Learned estimates of DFT results for real and hypothetical materials (not calculations)

rhenium in tungsten at 600 K by ML-DFT-r2SCAN -> free energy of grain boundary segregation -0.57 eV
Zr36Au17C18Se (P-6m2) by ML-DFT-r2SCAN -> heat of formation -0.80 eV per atom
tetragonal CuInSi2P4 (I-4), phosphorus monovacancy, in the growth that favours it most by ML-r2SCAN+rVV10 with HSE06 band edges (remark: further charges may be stable) -> defect formation energy at mid-gap 2.33 eV
In0.625Ga0.375As0.0625P0.9375–InAsP (P fraction 0.5625) heterointerface on GaAs(001) by ML-HSE06 + SOC (remark: this method failed a lab check) -> band offset VBM(In0.625Ga0.375As0.0625P0.9375) − VBM(InAs0.4375P0.5625) -0.39 eV
double-layer LiNH3Cl by ML-r2SCAN+rVV10 (remark: this method failed a lab check) -> work of separation 0.358 J/m^2
monolayer WSi2N4 on Ca2N by ML-r2SCAN+rVV10 with HSE06 band edges (remark: this method failed a lab check) -> Schottky barrier height for electrons 0.20 eV
Y6CoRh (Pmc21) by ML-DFT-r2SCAN -> estimated VBM–CBM gap 0.00 eV
tetragonal ZnAlCrS4 (P4122), zinc monovacancy, in the growth that favours it most by ML-r2SCAN+rVV10 with HSE06 band edges (remark: further charges may be stable) -> defect formation energy at mid-gap 0.99 eV
trigonal RaCoIO6 (P312) by ML-DFT-r2SCAN -> hole mass 12.7 mₑ
Zr25.5Si9.9O51.6N12.9 glass by ML-DFT-r2SCAN (remark: a learned potential made the glass) -> DC dielectric constant 19.1
trigonal Al15TiW8O48 (P312) by ML-r2SCAN+U, with HSE06's ε∞ -> static k value 18.7
Mg(0001)/monolayer WSSe (Se side down) by ML-r2SCAN+rVV10 with HSE06 band edges (remark: this method failed a lab check) -> Schottky barrier height for electrons 0.66 eV
amorphous Ge4S63In33 by ML-r2SCAN+rVV10 (remark: a learned potential made the glass) -> elastic modulus 35.8 GPa
cubic AlAs(100) covered by hexagonal PtSb(10-10), lattice match 2 by ML-r2SCAN+rVV10 with HSE06 band edges (remark: this method failed a lab check) -> Schottky barrier height for electrons 1.02 eV
orthorhombic CdGa2GeN4 (Pmn21) by ML-r2SCAN+rVV10 -> hole mass 1.23 mₑ
monoclinic AuSbOS (P21) by ML-DFT-HSE06 -> estimated VBM–CBM gap 2.60 eV